Ti (Im-3m), dilute limit of Sn doping / ML-r²SCAN / heat of solution from its element: -1.28 eV
Rb12Mo5O20(AsO4) (P1) / ML-r²SCAN / shear modulus: 10.3 GPa
V3Mn2N8 (P4332) / ML-r2SCAN+U / shear modulus: 95 GPa
ordered Er4AlTe1.5S1.5 (Cm) / ML-r²SCAN / shear modulus: 44.4 GPa
amorphous Si97Al3 oxynitride with 14% N / ML-r²SCAN (remark: a learned potential made the glass) / estimated gap with tail states: 4.18 eV
rhombohedral KPrO2(0001) grown on cubic barium fluoride (111) / ML-r2SCAN+rVV10 with HSE06 band edges (remark: 4f levels left out) / valence offset (film less substrate): 6.03 eV
glassy boron aluminum barium oxide (Al/(B+Al+Ba) = 0.19, Ba/(B+Al+Ba) = 0.16) / ML-r2SCAN+rVV10 (remark: a learned potential made the glass) / Young's modulus: 45.5 GPa
RbBi(SeCN)4 (P21212) / ML-r²SCAN / electronic permittivity: 4.18
WBaP (C2/m) / ML-r2SCAN+rVV10 / plasma frequency: 2.32 eV
MoNb4As4 (I4/m), (211) surface / an ML model of the study of adsorption in HSE06 (starting from r2SCAN+rVV10's structures) / adsorption energy of O by HSE06: -1.16 eV
Cr2NaCl5 (C2/c) / ML-r²SCAN / electronic permittivity: 3.29
junction between strontium zirconate and lead titanate, pseudomorphic on LSAT(001) / an ML model of a dielectric-dependent hybrid+SOC (remark: this method failed a lab check) / hole barrier from the first layer into the second: -1.59 eV
glassy SiAlScLaON (15.4 at.% Si, 12.4 at.% Al, 7.2 at.% Sc, 2.6 at.% La, 58.6 at.% O and 3.7 at.% N) / ML-r²SCAN (remark: a learned potential made the glass) / formation energy: -3.06 eV/atom
glassy silicon titanium phosphorus oxide (Si0.77Ti0.14P0.09O2.045) / ML-r2SCAN+rVV10 (remark: a learned potential made the glass) / formation energy: -2.95 eV/atom
CoGdO3 (R3c), Gd–Co antisite pair, charge: 0 / ML-r2SCAN+U / energy to exchange two nearby atoms: 3.62 eV
SnGa2Fe (I-4), (1 0 0) surface / ML-r²SCAN / work function: 4.34 eV
Mg5BaAs4 (P-3m1), substitutional La on the Ba site, at the defect's most favorable μ limit / ML-r2SCAN with HSE06 band edges (remark: further charges may be stable) / formation energy with Fermi level in mid gap: -0.45 eV
CaRh6Sb3Sn (P-6m2) / ML-r²SCAN / plasma frequency: 3.03 eV
tetragonal iron platinum (100) grown on cubic BaNbO3(110) / ML-r2SCAN+rVV10 (remark: this method failed a lab check) / work of separation: 2.21 J/m²
Zr4C2SbTe (P-6m2) / ML-r²SCAN / estimated band gap: 0.00 eV
V2O5 (P21/m), Ti on V's site / an ML model of the study of a defect (r2SCAN+rVV10, against HSE06's band edges, with one trapped carrier's self-interaction removed) (remark: further charges may be stable) / defect's formation energy in mid-gap, under the growth that favours it: 1.57 eV
CsTaV2O8 (C2) / ML-r²SCAN (remark: without LO-TO splitting) / top optical phonon: 1025 cm⁻¹
MoOS (P63mc), antisite O on the Mo sublattice / ML-r2SCAN+rVV10 with HSE06 band edges (remark: further charges may be stable) / transition level above valence band (0/-1): 0.82 eV
monolayer phosphorene on Ru(0001) / ML-r2SCAN+rVV10 / unrelaxed work of separation: 3.80 J/m²
silver containing dissolved gallium at 550 kelvin / ML-r²SCAN / free energy of segregation to grain boundaries: -0.19 eV
Mg15Te4Se11 (P3m1), (11-20) surface / ML-r²SCAN / ionization potential: 5.62 eV
Ru4Li3LaO12 (Im-3), (1 1 0) surface / ML-r²SCAN / surface energy: 1.33 J/m²
PbHgTi5B8 (P3m1), (11-20) surface / ML-r²SCAN / work function: 4.13 eV
ZnSbAs (Pmm2) / ML-rev-vdW-DF2 / estimated band gap: 0.00 eV
cubic thallium bromide (100) grown on tetragonal zinc germanium phosphide (100) / ML-r2SCAN+rVV10 (remark: this method failed a lab check) / work of separation: 0.33 J/m²
glassy Ge3Se4S3 / ML-r2SCAN+rVV10 (remark: a learned potential made the glass) / density: 3.51 g/cm³
RbIO4 (I41/a), interstitial Zn / ML-HSE (remark: further charges may be stable) / transition level above valence band (+1/0): 2.81 eV